A fitted model's guesses for materials that may not exist

We ran an ML model of the study of adsorption in HSE06 (starting from r2SCAN's structures) on the (001) surface of TiNbPdZn (P4mm) and found that its adsorption energy E_ads of OH calculated with the HSE06 hybrid functional is -0.87 eV.
When the (111) surface of GdSn3 (Pm-3m) is calculated with ML-RPBE, the hydrogen adsorption energy calculated with the RPBE functional is 0.49 eV.
When a (001)-oriented monoclinic Zr₅U₂Ta₂Tc₁₀Pd₅ surface (C2/m, no. 12) is calculated with ML-RPBE, the hydrogen adsorption energy calculated with the RPBE functional is -0.39 eV.
When a (121)-oriented tetragonal LaGe₄ surface (I4/m, no. 87) is calculated with an ML model of the study of adsorption in HSE06 (starting from r2SCAN's structures), the energy of oxygen adsorption with the Heyd–Scuseria–Ernzerhof (HSE06) functional is -0.45 eV.